Estimates, from a fitted model

Likewise, Ga₀.₉₅Cr₀.₀₅Se possesses an ML-estimated bandgap of 2.0 electronvolts.
Likewise, SbTeBr possesses an ML-estimated work function of 5.49 electron volts.